At the ML-r²SCAN with hybrid band edges level, a-Si0.6Sn0.4O2 in contact with gallium nitride (remark: a learned potential made the glass; this method failed a lab check) shows a conduction band offset (CBO, Si0.6Sn0.4O2 minus GaN) of 0.7 eV.
According to ML-hybrid DFT (HSE06), a (10-10)-oriented surface of Ba2TeCl2 (P-3m1, No. 164) (from the bulk band edges) has an ionisation energy of 5.2 eV.
At the ML model of a learned potential level, amorphous Si41La38Sc21 oxynitride with 6% N shows a density (d) of 4.4 g cm⁻³.
According to ML-DFT (r2SCAN), Sc3ZrAg (C2/m, No. 12) has a Drude plasma frequency of 2.1 eV.